Estimates for ideal, clean interfaces

Q: What does surrogate r²SCAN+rVV10 give for I-42d CuInSe2(101) on P42/m La2Pd2O5(100)?
A: The W_sep is 1.1 J/m^2.

Task: estimate the surrogate r²SCAN+rVV10 result for P-4m2 InGaAs2(100) [zincblende (110)] on P63/mmc WSe2(0001).
Answer: W_sep 0.3 J/m^2

Task: estimate the surrogate r²SCAN+rVV10 result for CoGa(110) (Pm-3m)/ZnIn2Se4(100) (I-4) (remark: this method failed a lab check: work of separation).
Answer: W_sep 0.79 J/m^2

Task: estimate the surrogate r²SCAN+rVV10 result for I-42d MgGeP2(100) on Pn-3m Cu2O(111).
Answer: W_sep 1.34 J/m^2

Task: estimate the surrogate r²SCAN+rVV10 result for P-3m1 La2O2S(0001) on Immm CsO(011).
Answer: W_sep 0.18 J/m^2

Task: estimate the surrogate r²SCAN+rVV10 result for SrMg(110) (Pm-3m)/RbAu(100) (Pm-3m) (remark: this method failed a lab check: work of separation).
Answer: W_sep 1.09 J/m^2

Task: estimate the surrogate r²SCAN+rVV10 result for Cr3Si(100) (Pm-3n)/NbN(10-12) (P-6m2).
Answer: W_sep 4.1 J/m^2

Task: estimate the surrogate r²SCAN+rVV10 result for V3Sb(100) (Pm-3n)/ScTaO4(110) (P2/c) (remark: this method failed a lab check: work of separation).
Answer: W_sep 1.95 J/m^2

Task: estimate the surrogate r²SCAN+rVV10 result for Ta3S2(010) (Aem2)/SrMg2Bi2(10-11) (P-3m1) (remark: this method failed a lab check: work of separation).
Answer: W_sep 0.56 J/m^2

Q: What does surrogate r²SCAN+rVV10 give for Hf5Te4(110) (I4/m)/SnO(001) (P4/nmm) (remark: this method failed a lab check: work of separation)?
A: The W_sep is 0.6 J/m^2.

Task: estimate the surrogate r²SCAN+rVV10 result for Rh(111) (Fm-3m)/Ba2ZrO4(001) (I4/mmm) (remark: this method failed a lab check: work of separation).
Answer: W_sep 1.1 J/m^2

Q: What does surrogate r²SCAN+rVV10 give for PtAl(110) (P2_13)/GaAs(110) (F-43m) (remark: this method failed a lab check: work of separation)?
A: The W_sep is 1.76 J/m^2.

Task: estimate the surrogate r²SCAN+rVV10 result for LiPb(11-20) (R-3m)/GaO2H(100) (Pnma) (remark: this method failed a lab check: work of separation).
Answer: W_sep 0.61 J/m^2

Task: estimate the surrogate r²SCAN+rVV10 result for Cu3Sn(001) (Pmmn)/NdMg2(111) (Fd-3m).
Answer: W_sep 2.15 J/m^2

Q: What does surrogate r²SCAN+rVV10 give for Li(110) (Im-3m)/4H SiC(10-10) (remark: this method failed a lab check: work of separation)?
A: The W_sep is 2.72 J/m^2.

Q: What does surrogate r²SCAN+rVV10 give for CuMnAs(100) (P4/nmm)/CrBr3(0001) (R-3) (remark: this method failed a lab check: work of separation)?
A: The W_sep is 0.48 J/m^2.

Q: What does surrogate r²SCAN+rVV10 give for Fm-3m Co2FeAl(100) on P-6m2 WC(10-10)?
A: The W_sep is 5.87 J/m^2.

Q: What does surrogate r²SCAN+rVV10 give for Rh2S3(100) (Pbcn)/AlSb(110) (F-43m)?
A: The W_sep is 1.12 J/m^2.

Q: What does surrogate r²SCAN+rVV10 give for Fm-3m Mg2Sn(110) on P42/mnm SnO2(100)?
A: The W_sep is 1.91 J/m^2.

Task: estimate the surrogate r²SCAN+rVV10 result for Co2Si(100) (Pnma)/WB(001) (I4_1/amd).
Answer: W_sep 5.3 J/m^2

Task: estimate the surrogate r²SCAN+rVV10 result for Fm-3m LuS(100) on I4/mcm Zr2Si(101).
Answer: W_sep 1.83 J/m^2

Q: What does surrogate r²SCAN+rVV10 give for P4/mbm RbAlF4(001) on Fd-3m ZnAl2S4(100)?
A: The W_sep is 0.18 J/m^2.

Q: What does surrogate r²SCAN+rVV10 give for Fm-3m Au(111) on Pm-3m Ti3AlN(100)?
A: The W_sep is 3.04 J/m^2.

Task: estimate the surrogate r²SCAN+rVV10 result for Pmc21 AlGaN2(010) [wurtzite (10-10)] on R-3m Tl2O(0001).
Answer: W_sep 0.68 J/m^2

Q: What does surrogate r²SCAN+rVV10 give for NbRu(111) (P4/mmm)/Au(110) (Fm-3m)?
A: The W_sep is 3.94 J/m^2.

Task: estimate the surrogate r²SCAN+rVV10 result for ScB12(110) (Fm-3m)/CdF2(110) (Fm-3m) (remark: this method failed a lab check: work of separation).
Answer: W_sep 2.31 J/m^2

Task: estimate the surrogate r²SCAN+rVV10 result for Bi3Se4(0001) (R-3m)/YH2(110) (Fm-3m).
Answer: W_sep 2.05 J/m^2

Task: estimate the surrogate r²SCAN+rVV10 result for P63/mcm Hf5Al3N(10-10) on I-42d AgInS2(110) (remark: this method failed a lab check: work of separation).
Answer: W_sep 2.26 J/m^2

Task: estimate the surrogate r²SCAN+rVV10 result for the interface between Ag(001) and WC-terminated W2C(110) (remark: this method has passed no lab check, and failed one on pairs that react).
Answer: W_sep 2.37 J/m^2

Q: What does surrogate r²SCAN+rVV10 give for R-3m KNdTe2(10-14) on P41212 TeO2(101)?
A: The W_sep is 0.83 J/m^2.

Q: What does surrogate r²SCAN+rVV10 give for TiN(100) (Fm-3m)/K3OI(100) (Pm-3m) (remark: this method failed a lab check: work of separation)?
A: The W_sep is 1.01 J/m^2.

Q: What does surrogate r²SCAN+rVV10 give for ZrTe3(001) (P2_1/m)/FeSn(10-10) (P6/mmm)?
A: The W_sep is 0.63 J/m^2.